CdZnTeS (Pm)
functional: ML-r²SCAN with spin–orbit coupling
valence-band spin-splitting constant: 0.1849 eV Å

CuMgInTe3 (Cm)
functional: ML-GW (G0W0@r²SCAN)
estimated minimum vertical band gap in the presence of SOC: 1.13 eV

Cu3TlDy3Sr3AsO13 (Cmcm)
functional: ML-r2SCAN meta-GGA
remark: 4f levels left out
estimated change in the smallest direct energy gap per unit volumetric strain: -0.31 eV

Rb4Mn6CrSn2Br26 (C2)
functional: ML-r²SCAN+U+rVV10
spacing between the uppermost valence band and the next one of like spin: 0.244 eV